These calculated values have been blurred a little, so none is exact

α-Al2O3 in R-3c, Ge occupying one Al site with Zn at a site normally held by Al as its nearest neighbour
functional: approximate HSE06
remark: some electrons of Ge_Al–Zn_Al(-4) may be the host's own; Ge_Al–Zn_Al(-4) may not be converged; some electrons of Ge_Al(-3) may be the host's own
complex binding energy, Ge_Al(-3) + Zn_Al(-1) → Ge_Al–Zn_Al(-4): -0.13 eV

Sc2O3 in Ia-3, vacancy-mediated B diffusion, bixbyite, on Sc's site, paired with a vacancy of Sc, charge -3
functional: approximate r2SCAN
kinetic barrier to long-range diffusion (in all three dimensions): 3.2 eV

bixbyite In2O3, Mo substituting for In paired with N on the O site
functional: approximate HSE06
binding energy of the complex formed via Mo_In(+2) + N_O(-1) → Mo_In–N_O(+1): 1.27 eV

4H-SiC, defect pair of substitutional vanadium on the Si site and H in an interstitial position
functional: approximate DFT-HSE06
(1-/2-) thermodynamic transition level below the conduction band edge: 1.33 eV

HfO2 in Pca21, Mg_Hf substitutional defect and substitutional Ta on the Hf site on neighbouring sites
functional: approximate HSE06
pair binding energy (Mg_Hf(-2) + Ta_Hf(+1) → Mg_Hf–Ta_Hf(-1)): 0.87 eV

germanium, 1NN complex of a single Bi atom replacing Ge with a single Al atom replacing Ge
functional: approximate HSE06
binding energy at E_F = the valence band's top: 0.6 eV

HfZrO4 in Pc, single Ta atom replacing Hf in the first coordination shell of the Zr monovacancy, an ordered alloy
functional: approximate HSE06
remark: Ta_Hf–v_Zr can rearrange into a lower defect
charge transition level (-1/-3) below the conduction band minimum: 4.06 eV

α-quartz SiO2, C on Si's site next to S on O's site
functional: approximate HSE06
remark: C_Si–S_O(-2) can rearrange into a lower defect; some electrons of C_Si–S_O(-2) may be the host's own; C_Si–S_O can rearrange into a lower defect; the host may rearrange around C_Si–S_O(-2); some electrons of C_Si(-2) may be the host's own; the host may rearrange around C_Si(-2)
binding energy (positive if they attract) (C_Si(-2) + S_O(0) → C_Si–S_O(-2)): 1.87 eV

wurtzite ZnO, N_O-N_O complex
functional: approximate HSE06
remark: the host may rearrange around N_O–N_O(+3)
+3/+2 charge-state transition energy above the VBM: 0.86 eV

GaN in P63mc, Al_Ga-V_Ga pair in the -3 charge state, wurtzite
functional: approximate r2SCAN
diffusion barrier (within the (0 0 1) plane): 1.8 eV

La2O3, Mn interstitial in the +3 charge state, hexagonal, unpaired electrons: 4
functional: approximate r2SCAN
remark: The lowest form's or the saddle's largest moves, in the smaller cell and then in HSE06, add up to over 0.8 Å, so HSE06's value is less sure
migration energy (within the (0 0 1) plane): 1.68 eV

wurtzite AlN in P63mc, Be on Al's site next to Si on Al's site
functional: approximate HSE06
E_B (neutral): 5.91 eV